Output of a DFT surrogate for possibly hypothetical materials.

Calculations on Mo2MnGe2 [P4/mbm] with ML-r2SCAN yield a formation energy of -0.03 eV per atom.
Calculations on In24GeHg22Se [Pmm2] with ML-r2SCAN+rVV10 yield a shear modulus of 8.6 GPa.
Calculations on Ca4PrO(BO3)3 (PrCOB) [Amm2] with ML-r2SCAN yield a shear modulus of 47.3 GPa.
Calculations on a MgAg/diamond(100) Schottky contact with ML-r2SCAN with HSE06 band edges (remark: this method failed a lab check) yield an electron barrier of 4.53 eV.
With ML-r2SCAN, we obtain for amorphous As61Ti31Sr8 oxynitride with 8% N (remark: a learned potential made the glass) a formation energy of -2.20 eV/atom.
With ML-HSE06, we obtain for a titanium-for-aluminum substitution (Ti_Al) in Al2SiO5 [Pnma] (remark: further charges may be stable) a transition level above valence band (+1/0) of 3.95 eV.
With ML-r2SCAN, we obtain for SiYLaScON glass (16.9 at.% Si, 11.3 at.% Y, 10.5 at.% La, 1.6 at.% Sc, 41.9 at.% O and 17.9 at.% N) (remark: a learned potential made the glass) an estimated gap with tail states of 3.21 eV.
Calculations on Pnma Ru4Si3(001) on P-4m2 InGaSb2(100) [zincblende (110)] with ML-r2SCAN+rVV10 with HSE06 band edges (remark: this method failed a lab check) yield an electron barrier of -0.09 eV.
With ML-r2SCAN, we obtain for KNiNp2S4 [Cmcm] a bulk modulus of 55 GPa.
Calculations on CsGd2CuS4 [Cmcm] with ML-r2SCAN yield a mean electron effective mass of 0.70 electron masses.
With ML-r2SCAN, we obtain for Co as a dilute alloying solute in face-centered cubic gold a heat of solution from its element of 0.64 eV.
With ML-r2SCAN, we obtain for AcScNpO6 [P21] (remark: without LO-TO splitting) a highest zone-center phonon frequency of 719 cm⁻¹.